To the reader: each result here is what a machine-learned model estimates the named functional would give, not a calculation or measurement. Some random noise has been added.

For interstitial Zn where amorphous SiO2 meets Si(001) (remark: an idealized interface; a learned potential made the glass), the surrogate r2SCAN segregation energy per dopant atom is about -0.3 eV.
Going by surrogate r2SCAN, the interfacial work of separation for Cr(110) on VN(110) (rock salt structure) with 8.4 atoms of C per square nanometre where the two meet (remark: not checked against measurements) should be 2.71 J/m2.
Surrogate HSE06 predicts the total binding energy (fully separated minus clustered, neutral charge states throughout) for the vacancy-dopant cluster C3PV in Ge (Fd-3m) to be 1.88 eV.
The impurity-modified work of separation obtained with surrogate r2SCAN for V(110) bonded to Zr-ended Zr2SnC(0001) (211 MAX structure) with 1.1e15 Ti atoms per square centimetre in between (remark: not checked against measurements) is about 3.2 J/m2.
In the surrogate r2SCAN description of a single Zn atom replacing Si placed at the TiAl-on-SiGe(001) interface (remark: an idealized interface), the interfacial segregation energy (energy at the preferred interface site, taking the semiconductor interior as zero) is about -1.3 eV.
If surrogate HSE06 is used for the nearest-neighbour configuration of the W interstitial and Cu at an interstitial site in BAs, the resulting neutral complex binding energy is 0.3 eV.
The short answer is that the surrogate r2SCAN+rVV10 relaxed interfacial work of separation for the Mg(0001)-on-Ti2N(111) (anti-rutile structure) interface carrying Al at 6.2 atoms per nm² (remark: this method has passed no lab check, and failed one on pairs that react) is 1.8 J/m².
For an interface holding B at 0.42 monolayer coverage between Cu3Au(111) and VB(101) (CrB structure) (remark: not checked against measurements), the surrogate r2SCAN work of separation (relaxed separated slabs minus the joined interface, per unit area, with the impurity on its preferred side) is 2.9 J/m2.
The segregation energy per dopant atom that surrogate r2SCAN assigns to Sb on a host lattice site where Nb3Ge (A15) meets Si(001) (remark: an idealized interface) is about -1.1 eV.
The surrogate r2SCAN+rVV10 result for the interfacial work of separation (both surfaces relaxed, impurity retained by the one that binds it more strongly) of Ni(001) on TiO2-ended cubic perovskite-type SrTiO3(001) with S at an areal density of 2.6 nm^-2 where the two meet (remark: this method failed a lab check: a work of adhesion's change between two substrates) is 0.7 J/m2.
For a defect pair in hafnon, HfSiO4 with one Na atom in place of a host Si atom next to interstitial Ru (remark: all defects neutral), the defect-defect binding energy expected from surrogate HSE06 is 7.95 eV.
Density functional theory with surrogate r2SCAN puts the bulk-to-interface transfer energy (dopant energy at the best interface site minus that in the semiconductor) for a single Sc interstitial at the interface that Si(001) forms with Sc (remark: an idealized interface) at -2.1 eV.
